Surrogate-model predictions

trigonal GeO2 (P3_121, trigonal), diffusion of interstitial Mn, α-quartz, charge state 0 by estimated r2SCAN → migration barrier 0.3 eV
tetragonal ZrSiO4 (I4_1/amd, tetragonal), diffusion of interstitial Ca, zircon-type, charge state +2 by ML-predicted r2SCAN → migration barrier 0.31 eV
cubic BAs (F-43m, cubic), migration of the Ca(B)–v(B) pair, zinc-blende, charge state -4 by surrogate r2SCAN → migration barrier 3.72 eV
tetragonal SnO2 (P4_2/mnm, tetragonal), migration of the I(O)–v(O) pair, rutile, charge state +3 by ML-r2SCAN → migration barrier 2.42 eV